Values estimated by a neural network for known or invented materials (not calculations).

Calculations on OsSc6N in P-1 with ML-r²SCAN yield an estimated E_gap of 0.0 eV.
Calculations on Sn2V4Nb3 in P-3m1 with ML-r²SCAN yield an estimated E_gap of 0.0 eV.
Calculations on CsV7O16 in P-4 with ML-r²SCAN yield an estimated E_gap of 0.0 eV.
With ML-r2SCAN+rVV10, we obtain for Co2Si6NiB3 in Fm-3m an estimated E_gap of 0.0 eV.